Ag₂Al₂O₃S (space group C2), at T = 300 K
functional: ML-r2SCAN+rVV10
median v_g of heat-carrying phonons: 2.0 km/s